# Estimates from a network trained on simulations for real and hypothetical materials (not calculations)

Within ML-r²SCAN+rVV10, Ta4La4SbSe12 in I4/mmm, tetragonal is found to have an abs. cross section per particle volume (small sphere in water, 700–1350 nm) of 5.41 μm²/μm³.
Within ML-DFT-r2SCAN, RuCu3In3La2 in Pmmn, orthorhombic is found to have an abs. cross section per particle volume (small sphere in water, 700–1350 nm) of 5.28 μm²/μm³.
ZnMg2Pd6 in Fmmm, orthorhombic was studied in ML-DFT-r2SCAN, where its abs. cross section per particle volume (small sphere in water, 700–1350 nm) equals 5.56 μm²/μm³.
Within ML-DFT-r2SCAN, In7Mg2Y3 in Cmmm, orthorhombic is found to have an abs. cross section per particle volume (small sphere in water, 700–1350 nm) of 4.39 μm²/μm³.
HfTi2Au6 in Immm was studied in ML-DFT-r2SCAN, where its abs. cross section per particle volume (small sphere in water, 700–1350 nm) equals 5.32 μm²/μm³.
In16Os7Sc6 in Fm-3m, cubic was studied in ML-DFT-r2SCAN, where its abs. cross section per particle volume (small sphere in water, 700–1350 nm) equals 5.47 μm²/μm³.
Ta6SnBi2 in P-62m was studied in ML-DFT-r2SCAN, where its abs. cross section per particle volume (small sphere in water, 700–1350 nm) equals 4.28 μm²/μm³.
Within ML-DFT-r2SCAN, Ni3MnCa2 in P-1, triclinic is found to have an abs. cross section per particle volume (small sphere in water, 700–1350 nm) of 5.52 μm²/μm³.